| compound | theory | interfacial energy γ [J m-2] |
|---|---|---|
| TiB contact on ZnO (10-10) | ML-r2SCAN meta-GGA | -0.9 |